| Compound | Method | Interfacial dipole energy [eV] |
|---|---|---|
| R-3m TlBiS2(01-12) on Fm-3m LiI(111) | ML-r²SCAN+rVV10 | -0.19 |